# Approximate values from a learned model for possibly hypothetical materials (not calculations)

## Al3Sc(111) on HfO2(−111) (baddeleyite structure)
ML-r2SCAN+rVV10 with HSE06 band edges results
n-type Schottky barrier: 1.6 eV

## Pb(001)–TiO2-terminated SrTiO3(001) interface
ML-r2SCAN+rVV10 with HSE06 band edges results
n-type Schottky barrier: 0.3 eV

## Nb(110)–Ta3N5(011) interface
ML-r2SCAN+rVV10 with HSE06 band edges results
n-type Schottky barrier: 0.2 eV

## La(001)–SnO2(110) interface
ML-r2SCAN+rVV10 with HSE06 band edges results
n-type Schottky barrier: -0.6 eV

## CuZn(110)–LaInO3(001) interface
ML-r2SCAN+rVV10 with HSE06 band edges results
n-type Schottky barrier: 1.6 eV

## In(101) on B2O3(01−11) (trigonal boria structure)
ML-r2SCAN+rVV10 with HSE06 band edges results
n-type Schottky barrier: 2.7 eV

## Ir(001) on LiNbO3(11−20) (lithium niobate structure)
ML-r2SCAN+rVV10 with HSE06 band edges results
n-type Schottky barrier: 1.5 eV

## Cd(0001)–rutile-structured SiO2(110) interface
ML-r2SCAN+rVV10 with HSE06 band edges results
n-type Schottky barrier: 2.5 eV

## Ru(0001)–BaSO4(001) interface
ML-r2SCAN+rVV10 with HSE06 band edges results
n-type Schottky barrier: 4.0 eV

## Sb(0001)–LaOCl(001) interface
ML-r2SCAN+rVV10 with HSE06 band edges results
n-type Schottky barrier: 2.0 eV

## Al(111)–KCl(001) interface
ML-r2SCAN+rVV10 with HSE06 band edges results
n-type Schottky barrier: 2.7 eV

## Sr(111) on Al2O3(01−12) (corundum structure)
ML-r2SCAN+rVV10 with HSE06 band edges results
n-type Schottky barrier: 2.8 eV